{"formula": "vanadium chromium gallium oxide VCr2GaO11", "sg": "R3c, rhombohedral", "case": "(01-12) facet", "xc": "ML-r2SCAN+U", "ionization potential (IP) [eV]": 8.45}
{"formula": "La2Nd4Zn6Cd12Se27", "sg": "C2", "case": "(13-1) surface", "xc": "ML-r2SCAN meta-GGA", "remark": "4f levels left out", "ionization potential (IP) [eV]": 5.66}